Compound; Space group; System; Method; Remark; Result
CeI2H; P63/mmc; -; ML-r2SCAN+rVV10; -; predicted E_gap 0.89 eV
indium phosphide/Al0.1875Ga0.8125As0.6875Sb0.3125 interface grown on InP(001); -; -; ML-HSE06 + SOC; this method failed a lab check; conduction band offset of Al0.1875Ga0.8125As0.6875Sb0.3125 with respect to InP 0.18 eV
Sc3Ga5O12; Ia-3d; -; ML-r2SCANh; without LO-TO splitting; highest phonon wavenumber at q = 0 (without LO–TO splitting) 794 cm^-1
AgMg2AlS4(100); Pmn21; -; ML-r2SCAN+rVV10; -; γ_surf 0.69 J/m^2
Ni2TiO5; P-1; at 300 K; ML-r2SCAN+U; -; lattice thermal conductivity without isotope scattering 9.7 W/(m·K)
2L-Ti2PSe2; -; -; ML-r2SCAN+rVV10; this method failed a lab check; energy per unit area required to separate the layers 0.374 J/m^2
CrSn8Si7O32; I-4; -; ML-PBE0; -; formation energy per atom -2.15 eV/atom
a-Y0.62Ti0.29Se0.09; -; -; ML-r2SCAN+rVV10; a learned potential made the glass; E_form -0.14 eV/atom
Ag6SF5; C2/m; -; ML-DFT (r2SCAN); -; predicted E_gap 0.00 eV
Ga3Al8BiP12; P1; -; ML-DFT (r2SCAN); -; formation energy per atom -0.55 eV/atom
SrGa2Se4; Fddd; interstitial Pr, in the growth that favours it most; ML-r2SCAN with HSE06 band edges; further charges may be stable; defect formation energy with EF halfway between the VBM and CBM 2.48 eV
Mg3Ta2O8; C2/m; -; ML-DFT (r2SCAN); -; B0 123 GPa
a-Mg0.37In0.34Hf0.29O1.46; -; -; ML-r2SCAN+rVV10; a learned potential made the glass; ρ 6.68 g/cm3
Pr9MnSi3C2; Cmcm; -; ML-DFT-PBEsol; -; modulus of rigidity 33.3 GPa
Sc2S(2-1-12); P-31m; -; ML-DFT (r2SCAN); -; work function Φ 3.19 eV
amorphous silicon yttrium aluminum oxynitride (Si0.7Y0.17Al0.13O1.662N0.125); -; -; ML-hybrid DFT (HSE06); a learned potential made the glass; predicted E_gap (incl. tail states) 5.20 eV
Ag2GaInTe4(301); I-42m; -; ML-DFT (r2SCAN); -; E_vac − E_VBM 5.26 eV
Im-3m tantalum(110) contact to R-3c lanthanum aluminate (0001); -; -; ML-r2SCAN+rVV10 with HSE06 band edges; this method failed a lab check; n-type SBH 0.95 eV
a-Si0.71Ga0.11S0.11Ge0.07; -; -; ML-r2SCAN+D3; a learned potential made the glass; predicted electronic gap not counting tail states 1.66 eV
MgScPSe3O2; P-1; at 300 K; ML-DFT (r2SCAN); -; lattice thermal conductivity without isotope scattering 2.26 W/(m·K)
Mg5BeCd4Si3S3(011); Fddd; -; ML-DFT (r2SCAN); -; γ_surf 0.62 J/m^2
Na2Cd3Ag7AsP24; P-1; -; ML-DFT (r2SCAN); -; electronic part of the relative permittivity at the r²SCAN level 10.8
Mg10In3Ag10; C2; -; ML-DFT (r2SCAN); -; formation energy per atom -0.16 eV/atom
BaCa2Pd2Pt7; R-3m; Pd/Pt site exchange, charge: 0; ML-DFT (r2SCAN); -; formation energy of a close antisite pair 0.28 eV